Surrogate-model predictions

formula, method, remark, W_sep [J/m^2]
Zr2InN(0001) on a SrCuAs(11-20) substrate, ML-predicted r2SCAN+rVV10, this method failed a lab check: work of separation, 2.31
Ta3AlC2(0001) on a rhombohedral Al2O3(0001) substrate, ML-predicted r2SCAN+rVV10, this method failed a lab check: work of separation, 1.55
La(111) on a wolframite-type MgWO4(010) substrate, ML-predicted r2SCAN+rVV10, this method failed a lab check: a work of adhesion's change between two substrates, 1.25
Pm-3m YbIn(110) on F-43m ScNiBi(100), ML-predicted r2SCAN+rVV10, this method failed a lab check: work of separation, 1.87
YPd3(110) on a NbIr3(100) substrate, ML-predicted r2SCAN+rVV10, -, 4.26
Nb(110) on a Cu3Al(100) substrate, ML-predicted r2SCAN+rVV10, -, 3.83
CuGaSe2(110) on a CdZnTe2(100) [zincblende (110)] substrate, ML-predicted r2SCAN+rVV10, -, 0.2
Pt3Ge(101) on an InSb(111)A substrate, ML-predicted r2SCAN+rVV10, this method failed a lab check: work of separation, 1.74
Fe3C(010) on a TiTe2(0001) substrate, ML-predicted r2SCAN+rVV10, -, 1.59
CaIn2P2(10-12) on a cubic PbTiO3(100) substrate, ML-predicted r2SCAN+rVV10, -, 1.01
ScGe2(021) on a ZnTe(110) substrate, ML-predicted r2SCAN+rVV10, this method failed a lab check: work of separation, 0.78
Sm2O2Se(01-11) on a GdScO3(001) substrate, ML-predicted r2SCAN+rVV10, -, 1.23
Be(0001) on a PtAl(111) substrate, ML-predicted r2SCAN+rVV10, -, 3.55
Ti3AlC(111) on a V3Sn(111) substrate, ML-predicted r2SCAN+rVV10, -, 4.4
MgCu2(111) on a RbLaSe2(10-14) substrate, ML-predicted r2SCAN+rVV10, this method failed a lab check: work of separation, 0.96
Fddd RuAl2(101) on Pnma PbBr2(001), ML-predicted r2SCAN+rVV10, -, 0.74